Neural-network predictions for materials that may not exist (not simulated directly)

ML-r²SCAN run on HfSn5Ge (P4/mmm, no. 123) finished: lowest bare plasma energy over all polarisations = 5.54 eV
ML-r²SCAN run on RuMg2Ag2 (I4/mmm, no. 139) finished: lowest bare plasma energy over all polarisations = 4.66 eV
ML-r²SCAN+rVV10 run on Cu2As2Se5 (C2/m) finished: lowest bare plasma energy over all polarisations = 1.00 eV
ML-r²SCAN+rVV10 run on Y6MnSb3Se2 (P-4n2, no. 118) finished: lowest bare plasma energy over all polarisations = 1.50 eV
ML-r²SCAN run on Ir8ZnAl7 (Pm-3m, no. 221) finished: lowest bare plasma energy over all polarisations = 4.79 eV
ML-r²SCAN run on Fe3Pt4Zn (Pmmm) finished: lowest bare plasma energy over all polarisations = 5.16 eV
ML-r²SCAN run on NbWSi3 (Cmcm, no. 63) finished: lowest bare plasma energy over all polarisations = 2.56 eV
ML-r²SCAN run on Pt5ZnAl2 (Pbam, no. 55) finished: lowest bare plasma energy over all polarisations = 2.52 eV